Wherever a method is named below, the value is a machine-learned estimate of what it would give, not a calculation or measurement. Some random noise has been added.

Note on an interface between Lu and Si (110) containing a single Fe interstitial (remark: an idealized interface): interfacial dopant segregation energy with surrogate r2SCAN is about -3.3 eV.
Method: surrogate r2SCAN; property: work of separation (relaxed, with the impurity staying on whichever surface gives the lower energy); structure: the Sn (100)/W-terminated W₂B (001) interface with 2/3 ML of H (remark: not checked against measurements); value: about 1.7 J/m^2.
The table lists the surrogate HSE06 binding energy (positive if they attract) (between neutral defects) for a P-for-Ge substitution adjacent to a Pd-for-Si substitution in zinc-blende SiGe (ordered alloy structure) as 1.76 eV.
Estimated incremental binding energy (separate cluster and interstitial minus the combined complex, all neutral) for an interstitial Ta atom trapped by a vacant site bordered by one Be in substitutional positions in α-Ge (surrogate HSE06): about 3.59 eV.
What does surrogate HSE06 give for the binding energy of the complex (energy released on pairing) for neutral defects of a complex of W replacing Ge and As replacing O in rutile GeO<sub>2</sub> (P4<sub>2</sub>/mnm, no. 136)? about 0.24 eV.
[surrogate r2SCAN] The dopant segregation energy for the Cu interstitial where Re meets Si (110) (remark: an idealized interface) is -1.97 eV.
Estimated binding energy (positive if they attract) (between neutral defects) for P on Sc's site next to interstitial Ti in cubic Sc2O3 (Ia-3) (surrogate HSE06): about 2.90 eV.
System: a monovacancy with one Bi and three Se substituted in its first shell in diamond cubic Si; functional: surrogate HSE06; total binding energy (fully separated minus clustered, neutral charge states throughout): 10.1 eV.
Surrogate r2SCAN segregation energy (dopant energy at the best interface site minus that inside the semiconductor) for S occupying one Si site at the interface of Li on Si (111) (remark: an idealized interface): -3.2 eV.
Q: What is the surrogate r2SCAN separation energy per unit area (after relaxation, impurity kept on the side that minimizes the energy) for the Sc (0001)/B-terminated HfB₂ (0001) boundary decorated with 3/4 ML of C (remark: not checked against measurements)? A: 3.6 J/m^2.
We report the surrogate HSE06 binding energy of the complex (neutral pair from neutral constituents, positive if bound) for the Cu<sub>Ge</sub>–N<sub>Ge</sub> complex in diamond-cubic germanium (Fd-3m, no. 227) as 1.0 eV.
If surrogate r2SCAN is used for the Au (001)/Si-terminated CoSi (111) junction incorporating a sheet density of 1.1e15 N atoms per cm² (remark: not checked against measurements), the resulting relaxed work of separation (cost per unit area of detaching the film, with the impurity on the more favourable face) is about 0.6 J/m^2.
System: Ni on Si's site next to Pt on Si's site in zinc-blende SiGe (F-43m, an ordered alloy); functional: surrogate HSE06; complex binding energy (isolated defects minus complex) for neutral pair from neutral constituents: about 0.35 eV.
